## Pm-3m SrTl(110) on Fd-3m MgIn2S4(100)
ML-r2SCAN+rVV10 results
interface dipole potential: -1.94 eV

## orthorhombic ZrPtGe (001) on a cubic BAs (110) substrate
ML-r2SCAN+rVV10 results
interface dipole potential: -0.46 eV

## cubic Ag (111) on a tetragonal SnO2 (110) substrate
ML-r2SCAN+rVV10 results
interface dipole potential: -1.62 eV

## monoclinic Bi2Se3O10 (100) on a cubic NaH (100) substrate
ML-r2SCAN+rVV10 results
interface dipole potential: 1.55 eV

## tetragonal Ta3B2 (110) on a tetragonal Sr3SiO5 (101) substrate
ML-r2SCAN+rVV10 results
interface dipole potential: 2.55 eV

## Fm-3m KCl(110) on C2/m Ga2O3(100)
ML-r2SCAN+rVV10 results
interface dipole potential: -1.03 eV

## monoclinic MoO2 (010) on a cubic SiGe (110) substrate
ML-r2SCAN+rVV10 results
interface dipole potential: 1.47 eV

## tetragonal TiAlN2 (001) [rock salt (100)] on a cubic AlSb (110) substrate
ML-r2SCAN+rVV10 results
interface dipole potential: -2.88 eV

## cubic ScF3 (110) on a tetragonal Zr3GeO8 (101) substrate, coincidence cell 2
ML-r2SCAN+rVV10 results
interface dipole potential: 2.53 eV

## hexagonal Nb5N6 (10-10) on a tetragonal ZrO2 (001) substrate
ML-r2SCAN+rVV10 results
interface dipole potential: -0.64 eV

## orthorhombic SrNbO3 (100) on a cubic HfO2 (110) substrate
ML-r2SCAN+rVV10 results
interface dipole potential: 0.50 eV

## Fm-3m CaF2(111) on P-3m1 SrMg2Bi2(0001), fit 2
ML-r2SCAN+rVV10 results
interface dipole potential: -1.05 eV

## tetragonal IrO2 (101) on a tetragonal Sr2TiO4 (001) substrate
ML-r2SCAN+rVV10 results
interface dipole potential: 3.28 eV

## Fm-3m Li2S(111) on P63mc InN(10-10)
ML-r2SCAN+rVV10 results
interface dipole potential: -1.39 eV

## rhombohedral Sb (0001) on a tetragonal SrS2 (112) substrate
ML-r2SCAN+rVV10 results
interface dipole potential: 0.60 eV

## Ima2 Ba2In2O5(100) on Pbam PbZrO3(001)
ML-r2SCAN+rVV10 results
interface dipole potential: 1.01 eV